an ML model of a dielectric-dependent hybrid + SOC predicts that the β-Al0.75Ga1.25O3/β-Al0.25In0.25Ga1.5O3 interface, pseudomorphic on β-Al0.75In0.25GaO3(001) (remark: this method failed a lab check) has a conduction-band edge of the second layer above that of the first layer of -0.6 eV.
an ML model of a learned potential predicts that amorphous lanthanum silicon oxynitride (La0.64Si0.36O1.023N0.438) has a density ρ of 5.3 g/cc.